These calculated values have been blurred a little, so none is exact.

For PtSSe on HfS2 (remark: this method failed a lab check: barrier for holes), we find the approximate r2SCAN+rVV10 with HSE06 band edges valence band step from the top layer to the bottom layer to be -1.0 eV.
Approximate r2SCAN+rVV10 with HSE06 band edges predicts the valence band step from the top layer to the bottom layer for the PtTeS/phosphorene vdW heterojunction (remark: unreliable, as it has next to no gap; this method failed a lab check: barrier for holes) to be about 0.37 eV.
Evaluating the valence band step from the top layer to the bottom layer for Mo0.5W0.5Se2 on MoTe2 (remark: this method failed a lab check: barrier for holes) with approximate r2SCAN+rVV10 with HSE06 band edges gives 0.19 eV.
For the SnO/CdBr₂ vdW heterojunction (remark: this method failed a lab check: barrier for holes), approximate r2SCAN+rVV10 with HSE06 band edges gives the valence band step from the top layer to the bottom layer as about -1.54 eV.
